Machine-learning estimates, not calculations

We ran surrogate HSE06 on Ti at a Si site beside Ti at a Si site in β-Si3N4 (remark: shallow levels aren't counted) and found that its thermodynamic charge transition level (-1/-2) from the valence band is 4.19 eV. We ran estimated HSE06 on Zn occupying one Al site immediately neighbouring S at a site normally held by O in α-Al2O3 (remark: shallow levels aren't counted) and found that its ε(+1/0) referenced to the valence band edge is 2.07 eV. We ran ML-estimated HSE06 on the nearest-neighbour configuration of Sc on the Hf sublattice and Si at a site normally held by Hf in polar orthorhombic HfO2 (remark: shallow levels aren't counted) and found that its -1/-2 level, VBM-referenced is 5.1 eV.